Please note that all values here are machine-learned estimates of the indicated method's results, not actual calculations or measurements. Some random noise has been added.

Turning to Ba on Si's site next to S on Si's site in zinc-blende SiGe (F-43m, an ordered alloy), the ML-estimated DFT-HSE06 complex binding energy (isolated defects minus complex) for neutral defects amounts to 1.35 eV.
What does ML-estimated DFT-HSE06 give for the overall cluster binding energy (all species neutral, positive when more stable than the fully separated parts) of a vacancy decorated with one B and three S on adjacent substitutional sites in silicon-I? 9.3 eV.
If ML-estimated DFT-HSE06 is used for the Fe_Si-Fe_i complex in zinc blende Si0.5Ge0.5 (ordered arrangement of the alloy atoms), the resulting binding energy (positive if they attract) (between neutral defects) is about 1.64 eV.
ML-estimated DFT-HSE06 puts the binding energy of the complex (positive if bound) for neutral defects for S on Si's site next to interstitial C in zinc-blende SiGe (F-43m, an ordered alloy) at 1.5 eV.
The ML-estimated DFT-HSE06 number for the binding energy (positive if they attract) (between neutral defects) of Au on Si's site next to Ni on Si's site in zinc-blende SiGe (F-43m, an ordered alloy) is 0.55 eV.
In this work, the incremental interstitial binding energy for the defect in diamond-cubic Ge (Fd-3m) made by adding an extra Mn atom between lattice sites to a vacancy whose nearest neighbours include three Al (remark: all defects neutral) at the ML-estimated DFT-HSE06 level is 2.88 eV.
